Estimates from a network trained on simulations for materials that may not exist:

monoclinic FeRbSb (space group No. 13) (at 300 K) was studied in ML-r2SCAN+rVV10, where its isochoric heat capacity Cv equals 1.3 MJ/(m³ K).
Within ML-r2SCAN+U, orthorhombic Ba2GaMnO5 (space group No. 62) (at 300 K) is found to have an isochoric heat capacity Cv of 2.2 MJ/(m³ K).
Within ML-r²SCAN, tetragonal GaLiS4Si (space group No. 82) (at 300 K) is found to have an isochoric heat capacity Cv of 1.7 MJ/(m³ K).
monoclinic HO4Sr2 (space group No. 14) (at 300 K) was studied in ML-r2SCAN+U, where its isochoric heat capacity Cv equals 2.3 MJ/(m³ K).
K2Ba2NaSr4As6O24 (space group C2/c) (at 300 K) was studied in ML-r²SCAN, where its isochoric heat capacity Cv equals 2.1 MJ/(m³ K).
Within ML-r2SCAN+U, Ba2Cu2Ga2Cr7Sn2O22 (space group P-3m1) (at 300 K) is found to have an isochoric heat capacity Cv of 2.7 MJ/(m³ K).
rhombohedral ClLu7Mg3O13 (space group No. 161) (at 300 K) was studied in ML-r2SCAN+U, where its isochoric heat capacity Cv equals 2.4 MJ/(m³ K).
Within ML-r²SCAN, rhombohedral I6K2O18Pt (space group No. 148) (at 300 K) is found to have an isochoric heat capacity Cv of 2.1 MJ/(m³ K).
Within ML-r²SCAN, hexagonal F3Nd3Se2Te (space group No. 187) (at 300 K) is found to have an isochoric heat capacity Cv of 1.8 MJ/(m³ K).
triclinic AlHgInO25Sr6Ta6 (space group No. 2) (at 300 K) was studied in ML-r²SCAN, where its isochoric heat capacity Cv equals 2.5 MJ/(m³ K).
Within ML-r2SCAN+U, rhombohedral ordered Sr0.5Ca0.5O2 (space group No. 148) (at 300 K) is found to have an isochoric heat capacity Cv of 2.5 MJ/(m³ K).
rhombohedral Mn3SbSe4 (space group No. 148) (at 300 K) was studied in ML-r²SCAN, where its isochoric heat capacity Cv equals 1.8 MJ/(m³ K).
trigonal Ba3S2Se (space group No. 164) (at 300 K) was studied in ML-r2SCAN+rVV10, where its isochoric heat capacity Cv equals 1.2 MJ/(m³ K).
Within ML-r²SCAN, trigonal Ge6N4O9Sr3 (space group No. 143) (at 300 K) is found to have an isochoric heat capacity Cv of 2.1 MJ/(m³ K).
orthorhombic Ba2Ca2Fe4O11 (space group No. 65) (at 300 K) was studied in ML-r2SCAN+U, where its isochoric heat capacity Cv equals 2.8 MJ/(m³ K).
Within ML-r2SCAN+U, orthorhombic F2Ni2O3Te (space group No. 62) (at 300 K) is found to have an isochoric heat capacity Cv of 2.8 MJ/(m³ K).